Cu6Zn3Mg2Si4Se12S4 [P-1, triclinic], T = 300 K
functional: ML-DFT (r2SCAN)
κ_lat without phonon-isotope scattering: 2.40 W/(m·K)

cubic CoSi2(111)/cubic HfO2(110)
functional: ML-r2SCAN+rVV10
remark: this method failed a lab check
interface separation energy: 1.69 J m-2

Ga3Os5 (101) surface [P4/mmm, tetragonal]
functional: ML-DFT (r2SCAN)
surface energy per unit area: 1.87 J m-2

CdTlFrSe3 [P-1, triclinic]
functional: ML-r2SCAN+rVV10
hole effective mass m_h*: 1.50 m_e

a-Mg0.7Al0.3O1.15/GaAs stack
functional: ML-r2SCAN with hybrid band edges
remark: a learned potential made the glass; this method failed a lab check
electron barrier height: 1.75 eV

C16H13NO4S [P-1, triclinic]
functional: ML-r2SCAN+rVV10
electron effective mass m*: 8.3 m_e

CdSc2O [Pmm2, orthorhombic]
functional: ML-r2SCAN, quasi-harmonic to first order
average linear CTE at 300 K (r2SCAN): 11.8 ppm/K

interface between NbRh and Si(111), with segregated H
functional: ML-r2SCAN with HSE06 band edges
remark: this method failed a lab check
n-type SBH: 0.52 eV

hexagonal Ba4Ta2O9(0001) deposited on orthorhombic ZnSiN2(120)
functional: ML-r2SCAN+rVV10 with HSE06 band edges
valence band offset ΔE_v (positive if lower in ZnSiN2): -0.40 eV

ScRbS2 [R-3m, rhombohedral]
functional: ML-r2SCAN+rVV10
electron effective mass m*: 0.67 m_e

PtOTe (001) surface [P4/nmm, tetragonal], from the bulk band edges
functional: ML-hybrid DFT (HSE06)
VBM depth below vacuum: 4.88 eV

PbSnO3/Sr0.5Ca0.5HfO3 heterojunction, (001) orientation, at the in-plane lattice constant of CaZrO3
functional: an ML model of a dielectric-dependent hybrid with spin–orbit coupling
remark: this method failed a lab check
valence band offset ΔE_v (positive if lower in Sr0.5Ca0.5HfO3): 0.95 eV